ML-r2SCAN+rVV10 on a learned potential's paths predicts that Te hopping between interstitial positions in Sn7Te8 (P4/mmm) (path: the easiest) has a migration barrier of 0.3 eV.
ML-r2SCAN on a learned potential's paths gives V_Pt migration in PtS (platinum monosulfide) (P4_2/m) (ion charge: 2, path: the easiest) a migration barrier of 2.2 eV.
ML-r2SCAN+rVV10 on a learned potential's paths predicts that Ge migration by the vacancy mechanism in GeSb4O7 (P-3m1) (charge: 2, path: the easiest) has a migration barrier of 1.6 eV.
ML-r2SCAN on a learned potential's paths gives C hopping between interstitial positions in YLu3C3 (R3c) (path: the easiest) a migration barrier of 0.7 eV.